{"formula": "Ca4ZrN4", "sg": "C2/c", "xc": "ML-DFT-r2SCAN", "electronic part of the relative permittivity (ε_el)": 5.51}
{"formula": "ruthenium metal (Ru)", "sg": "P6_3/mmc", "case": "single silicon impurity atom", "xc": "ML-DFT-r2SCAN", "solution energy E_sol (elemental solute reference) [eV]": -0.48}